Machine-learning estimates, not calculations

According to ML-r2SCAN+rVV10, the cubic CoSi(100)/orthorhombic AlGaN2(010) [wurtzite (10-10)] interface (remark: this method failed a lab check: work of separation) has a work of separation per unit area of 2.09 J m⁻².
At the ML-r2SCAN+rVV10 level, the orthorhombic Rh2S3(010)/monoclinic BaBiO3(10-1) interface shows a work of separation per unit area of 1.22 J m⁻².
At the ML-r2SCAN+rVV10 level, the cubic FeCo(110)/hexagonal NiSb(10-11) interface shows a work of separation per unit area of 2.92 J m⁻².
At the ML-r2SCAN+rVV10 level, Fd-3m LiGa(110) on I4/mmm WSi2(101) shows a work of separation per unit area of 1.94 J m⁻².
At the ML-r2SCAN+rVV10 level, the orthorhombic LaAsTe(001)/orthorhombic In4Se3(100) interface shows a work of separation per unit area of 0.95 J m⁻².
At the ML-r2SCAN+rVV10 level, the cubic Na(110)/tetragonal SnO(001) interface (remark: this method failed a lab check: work of separation) shows a work of separation per unit area of 0.35 J m⁻².
At the ML-r2SCAN+rVV10 level, Ce(001) on ZnTiO3(0001) (ilmenite structure) (remark: this method failed a lab check: a work of adhesion's change between two substrates) shows an interface separation energy of 2.39 J m⁻².
At the ML-r2SCAN+rVV10 level, the TiO2(112) (I41/amd)/tetragonal AgAuF4(100) interface shows a work of separation per unit area of 0.64 J m⁻².
According to ML-r2SCAN+rVV10, the orthorhombic Y3Ge5(010)/rhombohedral SbI3(01-12) interface (remark: this method failed a lab check: work of separation) has a work of separation per unit area of 1.13 J m⁻².
At the ML-r2SCAN+rVV10 level, the cubic Li2AgSb(100)/tetragonal BaTiO3(100) interface shows a work of separation per unit area of 1.36 J m⁻².
At the ML-r2SCAN+rVV10 level, the tetragonal Nb5Ge3(110)/cubic Co(100) interface shows a work of separation per unit area of 4.58 J m⁻².
According to ML-r2SCAN+rVV10, the tetragonal TaRu(101)/hexagonal MgB2(10-11) interface has a work of separation per unit area of 4.43 J m⁻².